ordered BaSb0.5P1.5 in Cc, no. 9, barium on the antimony site, in the growth environment that most promotes this defect | ML-r²SCAN+rVV10 with HSE06 band edges (remark: further charges may be stable) | formation energy with Fermi level in mid gap: 2.30 eV
BaZn2As2O8 in P2_1/c, no. 14, nitrogen substitutional on oxygen, in the growth environment that most promotes this defect | ML-r²SCAN with HSE06 band edges (remark: further charges may be stable) | formation energy with Fermi level in mid gap: 3.77 eV